Estimates for ideal, clean interfaces

Within surrogate r2SCAN+rVV10, a Pd(111) coating on rock salt-structured NbN(110) (remark: this method has passed no lab check, and failed one on pairs that react) is found to have a work of separation (WoS) of 3.9 J/m2.
Within surrogate r2SCAN+rVV10, P4/nmm HfSiS(001) on P63/mmc Cr2AlC(0001) is found to have a work of interfacial separation of 2.55 J/m2.
Within surrogate r2SCAN+rVV10, Pna21 MgSiN2(010) on Fd-3m C(110) is found to have a work of interfacial separation of 2.19 J/m2.
Within surrogate r2SCAN+rVV10, hexagonal ScB<sub>2</sub>(11-20) on a tetragonal TiAl(110) substrate is found to have a work of interfacial separation of 3.43 J/m2.
Within surrogate r2SCAN+rVV10, hexagonal LaZn<sub>5</sub>(10-10) on a monoclinic LaNbO<sub>4</sub>(110) substrate (remark: this method failed a lab check: work of separation) is found to have a work of interfacial separation of 1.02 J/m2.
body-centered cubic Na(100) on an A15 Nb<sub>3</sub>Te(100) substrate was studied in surrogate r2SCAN+rVV10, where its work of interfacial separation equals 1.11 J/m2.
Within surrogate r2SCAN+rVV10, cubic LaPd<sub>3</sub>(111) on an orthorhombic TiGe<sub>2</sub>(001) substrate is found to have a work of interfacial separation of 2.4 J/m2.
fcc Cu(110) on a cubic BaNbO<sub>3</sub>(110) substrate was studied in surrogate r2SCAN+rVV10, where its work of interfacial separation equals 1.26 J/m2.